ML-r2SCAN+rVV10 with HSE06 band edges gives the monolayer Sb2Te3/Pb(111) interface (remark: this method failed a lab check) an n-type barrier height of -0.3 eV.
ML-r2SCAN+rVV10 with HSE06 band edges predicts that the monolayer WSSe (S side down)/Ir(100) interface (remark: this method failed a lab check) has an n-type barrier height of 0.8 eV.
ML-r2SCAN+rVV10 with HSE06 band edges predicts that monolayer PtSe2 on HfSiS (remark: this method failed a lab check) has an n-type barrier height of 0.8 eV.
ML-r2SCAN+rVV10 with HSE06 band edges predicts that the monolayer Bi2Se3/Ti(10-11) interface (remark: this method failed a lab check) has an n-type barrier height of -0.5 eV.
ML-r2SCAN+rVV10 with HSE06 band edges predicts that monolayer ZrNCl on AuIn2(111) (remark: this method failed a lab check) has an n-type barrier height of 0.2 eV.
ML-r2SCAN+rVV10 with HSE06 band edges predicts that the monolayer ZrS3/TiN(100) interface (remark: this method failed a lab check) has an n-type barrier height of 0.2 eV.
ML-r2SCAN+rVV10 with HSE06 band edges predicts that the monolayer GaSe/PdBi2 interface (remark: this method failed a lab check) has an n-type barrier height of 0.5 eV.
ML-r2SCAN+rVV10 with HSE06 band edges predicts that the monolayer ZrS2/CoSi2(110) interface (remark: this method failed a lab check) has an n-type barrier height of 0.4 eV.
ML-r2SCAN+rVV10 with HSE06 band edges gives the monolayer WSSe (S side down)/Sb(0001) interface (remark: this method failed a lab check) an n-type barrier height of 0.3 eV.
ML-r2SCAN+rVV10 with HSE06 band edges predicts that the monolayer SnS/NbSe2 interface (remark: this method failed a lab check) has an n-type barrier height of 1.9 eV.
ML-r2SCAN+rVV10 with HSE06 band edges predicts that the monolayer Bi2Se3/graphite interface (remark: this method failed a lab check) has an n-type barrier height of -0.6 eV.
ML-r2SCAN+rVV10 with HSE06 band edges gives monolayer ZrS2 on NbSe2 (remark: this method failed a lab check) an n-type barrier height of 0.7 eV.
ML-r2SCAN+rVV10 with HSE06 band edges gives monolayer WS2 on IrO2(110) (remark: this method failed a lab check) an n-type barrier height of 1.6 eV.
ML-r2SCAN+rVV10 with HSE06 band edges predicts that the monolayer HfSe2/NiTe2 interface (remark: this method failed a lab check) has an n-type barrier height of 0.2 eV.
ML-r2SCAN+rVV10 with HSE06 band edges gives the monolayer PtTe2/Pt3Sn(111) interface (remark: this method failed a lab check) an n-type barrier height of 0.9 eV.
ML-r2SCAN+rVV10 with HSE06 band edges gives the monolayer α-In2Se3 (tetrahedral In down)/Pb(100) interface (remark: this method failed a lab check) an n-type barrier height of 0.2 eV.
ML-r2SCAN+rVV10 with HSE06 band edges predicts that the monolayer BiOBr/Ru(10-11) interface (remark: this method failed a lab check) has an n-type barrier height of -0.5 eV.
ML-r2SCAN+rVV10 with HSE06 band edges predicts that monolayer MoS2 on Co(10-10) (remark: this method failed a lab check) has an n-type barrier height of 0.7 eV.
ML-r2SCAN+rVV10 with HSE06 band edges gives monolayer ZrSe2 on TaSe2 (remark: this method failed a lab check) an n-type barrier height of 0.6 eV.
ML-r2SCAN+rVV10 with HSE06 band edges gives the monolayer Sb2Te3/ZrSiS interface (remark: this method failed a lab check) an n-type barrier height of 0.2 eV.
ML-r2SCAN+rVV10 with HSE06 band edges gives monolayer SnO on Co(0001) (remark: this method failed a lab check) an n-type barrier height of 1.6 eV.
ML-r2SCAN+rVV10 with HSE06 band edges predicts that monolayer PbI2 on CoSi2(110) (remark: this method failed a lab check) has an n-type barrier height of 0.5 eV.
ML-r2SCAN+rVV10 with HSE06 band edges predicts that monolayer SnSe2 on TaN(100) (remark: this method failed a lab check) has an n-type barrier height of 0.1 eV.
ML-r2SCAN+rVV10 with HSE06 band edges predicts that monolayer ZrSe3 on Ca2N (remark: this method failed a lab check) has an n-type barrier height of 0.2 eV.
ML-r2SCAN+rVV10 with HSE06 band edges gives the monolayer InSe/IrO2(110) interface (remark: this method failed a lab check) an n-type barrier height of 1.0 eV.
ML-r2SCAN+rVV10 with HSE06 band edges gives monolayer MoSi2N4 on Td-WTe2 (remark: this method failed a lab check) an n-type barrier height of 0.9 eV.
ML-r2SCAN+rVV10 with HSE06 band edges gives monolayer Sb2Te3 on Ag(111) (remark: this method failed a lab check) an n-type barrier height of -0.3 eV.
ML-r2SCAN+rVV10 with HSE06 band edges predicts that monolayer SnSe2 on Ir(100) (remark: this method failed a lab check) has an n-type barrier height of 0.3 eV.
ML-r2SCAN+rVV10 with HSE06 band edges gives the monolayer SnS2/Mo(110) interface (remark: this method failed a lab check) an n-type barrier height of 1.0 eV.
ML-r2SCAN+rVV10 with HSE06 band edges predicts that monolayer α-In2Se3 (octahedral In down) on VN(100) (remark: this method failed a lab check) has an n-type barrier height of -0.5 eV.
ML-r2SCAN+rVV10 with HSE06 band edges gives monolayer MoS2 on TaS2 (remark: this method failed a lab check) an n-type barrier height of 1.7 eV.
ML-r2SCAN+rVV10 with HSE06 band edges gives the monolayer MoSe2/PdBi2 interface (remark: this method failed a lab check) an n-type barrier height of 0.4 eV.